All results below come from a machine-learned surrogate that estimates what the named method would give; none is a calculation or measurement. Some random noise has been added.

According to ML-predicted HSE06, the pair stabilization energy (energy saved by combining two neutral defects into a neutral complex) for Hf on a host lattice site adjacent to substitutional Zr on the C site in C (Fd-3m) equals 0.3 eV.
The ML-predicted r2SCAN result for the segregation energy of substitutional Be at the interface of amorphous Al2O3 on Si(001) (remark: an idealized interface; a learned potential made the glass) is -0.88 eV.
The ML-predicted HSE06 result for the neutral binding energy (referenced to the two isolated neutral defects, positive if pairing is favoured) of a complex of an interstitial Ni atom and an extra C atom between lattice sites at nearest-neighbour separation in wurtzite GaN is about 3.0 eV.
For the nearest-neighbour configuration of one W atom in an interstitial position and Cu substituting for Si in silicon, we find the ML-predicted HSE06 binding energy (separated minus paired, all defects neutral) to be 2.3 eV.
For a complex of Si substituting for O and Ru occupying one La site at nearest-neighbour separation in rhombohedral LaAlO3, we find the ML-predicted HSE06 complex binding energy (sum of the two neutral formation energies minus that of the neutral pair) to be 5.2 eV.
For the pair binding energy (neutral charge states, negative if unbound) of a defect pair in wurtzite BeO with one Ga atom in place of a host Be atom next to a single O vacancy, ML-predicted HSE06 yields 1.3 eV.
In ML-predicted HSE06, the defect binding energy (pair and separate parts all uncharged, positive means bound) associated with As occupying one Ge site adjacent to substitutional Bi in germanium is 0.26 eV.
The entry for H on the O sublattice as a nearest neighbour of the Mo_i defect in bixbyite Y2O3 (remark: all defects neutral) records the ML-predicted HSE06 defect-pair binding energy as 2.48 eV.
The ML-predicted r2SCAN+rVV10 impurity-modified work of separation for the CuAu(101)/cuprite-type Cu2O(111) interface with a sheet density of 8.6e14 Cl atoms per cm² (remark: this method failed a lab check: a work of adhesion's change between two substrates) is 1.02 J/m².
Estimated pair binding energy (energy of the isolated neutral defects minus that of the neutral pair) for the 1NN complex of the N-on-Te substitution with substitutional vanadium on the Zn site in ZnTe (F-43m) (ML-predicted HSE06): 3.0 eV.
ML-predicted r2SCAN | the Sr5Ge3 (relaxed from COD 8101451)/Si(110) interface with interstitial Mo (remark: an idealized interface) | solute segregation energy (energy with the dopant at its preferred interface site less that with it in the semiconductor) | -2.06 eV
For the Ir(111)/Sr-ended orthorhombic perovskite-type SrHfO3(010) junction incorporating 9.0e14 atoms/cm² of Cl (remark: not checked against measurements), the relaxed separation work at the ML-predicted r2SCAN level of theory is 0.7 J/m².
ML-predicted r2SCAN | a film of Pd(001) on bixbyite-type Y2O3(110) with an amount of P equivalent to 0.20 ML at the interface (remark: not checked against measurements) | work of separation (relaxed separated slabs minus the joined interface, per unit area, with the impurity on its preferred side) | 1.2 J/m²
